Estimates for ideal, clean interfaces

{"formula": "HoTl (111) grown on PtIn2 (111)", "xc": "ML-estimated r²SCAN+rVV10", "work of separation [J/m²]": 2.02}